Output of a DFT surrogate (not simulated directly).

ML-DFT-r2SCAN gives a neutral V_O center in tetragonal Hf2SnO2 (I4/mmm, No. 139) (O-rich limit) an energy of formation of 5.64 eV. ML-DFT-r2SCAN predicts that a neutral V_Na center in hexagonal Na3La3Au2 (P-62m, No. 189) (Na-rich limit) has an energy of formation of 0.50 eV. ML-DFT-r2SCAN gives a neutral V_O center in triclinic In2Ir2O7(OH) (P1, No. 1) (O-rich limit) an energy of formation of 2.09 eV. ML-r2SCAN+rVV10 predicts that a neutral V_Se center in monoclinic TiOSe (P21/m, No. 11) (Se-rich limit) has an energy of formation of 1.73 eV.